Rough figures, taken from calculations and perturbed at random

approximate hybrid DFT (HSE06) predicts that migration of the indium interstitial in zinc telluride [F-43m] (zinc-blende, +3 charge state) (remark: In r2SCAN a form with the displaced host atom further from the guest, or the host further rearranged, lies up to 0.9 eV below the lowest compact form) has a three-dimensional migration energy of 0.76 eV. approximate hybrid DFT (HSE06) predicts that diffusion of the C_O-Vac_O complex in zirconium orthosilicate [I4_1/amd] (zircon-type, neutral) (remark: In r2SCAN a form with the empty site further from the guest, or the host further rearranged, lies up to 0.8 eV below the lowest compact form) has an energy barrier for migration along [1 0 0] of 1.31 eV. approximate hybrid DFT (HSE06) gives migration of the sulfur interstitial in aluminum oxide [C2/m] (θ-phase, -2 charge state) an energy barrier for migration along [0 1 0] of 1.55 eV. approximate DFT (r2SCAN) predicts that migration of the phosphorus interstitial in yttrium aluminum garnet [Ia-3d] (garnet, -1 charge state) (remark: In r2SCAN a form with the displaced host atom further from the guest, or the host further rearranged, lies up to 0.3 eV below the lowest compact form) has a three-dimensional migration energy of 0.94 eV. approximate DFT (r2SCAN) gives diffusion of the Cl_Se-Vac_Se complex in zinc(II) selenide [F-43m] (zinc-blende, +3 charge state) (remark: The guest and the vacancy have formal charges of one sign, so they may repel, and be kept together only by the definition) a three-dimensional migration energy of 1.81 eV. approximate hybrid DFT (HSE06) gives migration of the argon interstitial in boron arsenide [F-43m] (zinc-blende, neutral) a three-dimensional migration energy of 1.88 eV. approximate DFT (r2SCAN) predicts that diffusion of the Ga_Au-Vac_Au complex in gold [Fm-3m] (fcc) has a three-dimensional migration energy of 0.14 eV. approximate DFT (r2SCAN) gives diffusion of the Hf_Ga-Vac_Ga complex in gallium antimonide [F-43m] (zinc-blende, -2 charge state) (remark: At the lowest form or the saddle a carrier is only weakly bound, and spreads over much of the supercell) a three-dimensional migration energy of 1.56 eV. approximate DFT (r2SCAN) gives migration of the tungsten interstitial in gallium(III) nitride [P6_3mc] (wurtzite, +2 charge state, unpaired electrons: 2) a (0 0 1) in-plane migration barrier of 1.24 eV. approximate hybrid DFT (HSE06) predicts that migration of the calcium interstitial in ordered Hf0.5Zr0.5O2 [Pc] (ordered ferroelectric, +2 charge state) (remark: r2SCAN's barrier changed by +0.34 eV from the smaller supercell to the larger, so it may not be converged in the cell's size) has an energy barrier for migration along [1 0 0] of 2.36 eV. approximate DFT (r2SCAN) gives migration of the phosphorus interstitial in magnesia [Fm-3m] (rock-salt, +3 charge state) a three-dimensional migration energy of 1.65 eV. approximate DFT (r2SCAN) predicts that migration of the hydrogen interstitial in germania [P3_121] (α-quartz, +1 charge state) has a three-dimensional migration energy of 0.73 eV. approximate hybrid DFT (HSE06) gives diffusion of the Y_In-Vac_In complex in indium(III) oxide [Ia-3] (bixbyite, -3 charge state) a three-dimensional migration energy of 2.35 eV. approximate DFT (r2SCAN) gives migration of the indium interstitial in boron nitride [F-43m] (zinc-blende, +3 charge state) (remark: In r2SCAN a form with the displaced host atom further from the guest, or the host further rearranged, lies up to 0.3 eV below the lowest compact form) a three-dimensional migration energy of 4.92 eV. approximate hybrid DFT (HSE06) predicts that migration of the manganese interstitial in tungsten disulphide [P6_3/mmc] (bulk 2H, neutral, unpaired electrons: 3) (remark: In r2SCAN, at the highest saddle, 1.0 electrons are in levels that lie above the host's conduction edge or under 0.15 eV below it, so they may be the host's, and the defect may not hold this charge there) has a (0 0 1) in-plane migration barrier of 0.53 eV. approximate DFT (r2SCAN) predicts that O migration by the interstitial mechanism in Co [P63/mmc] (hcp) has a (0 0 1) in-plane migration barrier of 0.92 eV. approximate DFT (r2SCAN) predicts that Ar migration by the interstitial mechanism in InP [F-43m] (zinc-blende, charge 0) has a three-dimensional migration energy of 1.01 eV. approximate DFT (r2SCAN) gives migration of the arsenic interstitial in hafnia [Pca2_1] (polar orthorhombic, -1 charge state) an energy barrier for migration along [1 0 0] of 0.44 eV. approximate DFT (r2SCAN) gives Ar migration by the interstitial mechanism in ZnO [P63mc] (wurtzite, charge 0) a (0 0 1) in-plane migration barrier of 0.87 eV. approximate hybrid DFT (HSE06) gives migration of the indium interstitial in yttrium oxyfluoride [R-3m] (rhombohedral, +3 charge state) (remark: r2SCAN's barrier changed by +0.36 eV from the smaller supercell to the larger, so it may not be converged in the cell's size; In r2SCAN the search met a form with two or more host atoms on other elements' sites, 3.2 eV under the path's top; The lowest form's or the saddle's largest moves, in the smaller cell and then in HSE06, add up to over 0.8 Å, so HSE06's value is less sure) a (0 0 1) in-plane migration barrier of 3.2 eV. approximate DFT (r2SCAN) gives migration of the beryllium interstitial in silicon carbide [P6_3mc] (4H, +2 charge state) a (0 0 1) in-plane migration barrier of 1.88 eV. approximate DFT (r2SCAN) gives migration of the copper interstitial in beryllia [P6_3mc] (wurtzite, neutral, unpaired electrons: 1) a (0 0 1) in-plane migration barrier of 0.68 eV. approximate DFT (r2SCAN) predicts that migration of the tin interstitial in hafnium orthosilicate [I4_1/amd] (zircon-type, +4 charge state) has an energy barrier for migration along [0 0 1] of 1.13 eV. approximate hybrid DFT (HSE06) gives migration of the beryllium interstitial in IGZO [P2/m] (ordered crystalline, +2 charge state) an energy barrier for migration along [0 1 0] of 1.02 eV. approximate hybrid DFT (HSE06) predicts that diffusion of the Te_As-Vac_As complex in aluminum arsenide [F-43m] (zinc-blende, neutral) has a three-dimensional migration energy of 2.6 eV. approximate DFT (r2SCAN) predicts that migration of the magnesium interstitial in aluminum nitride [P6_3mc] (wurtzite, +2 charge state) has a (0 0 1) in-plane migration barrier of 1.94 eV. approximate hybrid DFT (HSE06) predicts that migration of the sodium interstitial in stannic oxide [P4_2/mnm] (rutile, +1 charge state) has an energy barrier for migration along [0 0 1] of 0.52 eV. approximate DFT (r2SCAN) gives diffusion of the As_N-Vac_N complex in tantalum mononitride [P-6m2] (WC-type) a (0 0 1) in-plane migration barrier of 5.3 eV. approximate DFT (r2SCAN) gives migration of the potassium interstitial in cadmium telluride [F-43m] (zinc-blende, +1 charge state) a three-dimensional migration energy of 1.53 eV. approximate DFT (r2SCAN) gives diffusion of the Mo_Ag-Vac_Ag complex in elemental silver [Fm-3m] (fcc) a three-dimensional migration energy of 0.86 eV. approximate DFT (r2SCAN) gives migration of the germanium interstitial in LAO [R-3c] (rhombohedral, neutral) (remark: r2SCAN's barrier changed by -0.39 eV from the smaller supercell to the larger, so it may not be converged in the cell's size) a three-dimensional migration energy of 1.88 eV. approximate DFT (r2SCAN) gives diffusion of the Mo_Nb-Vac_Nb complex in niobium metal [Im-3m] (bcc) a three-dimensional migration energy of 1.09 eV.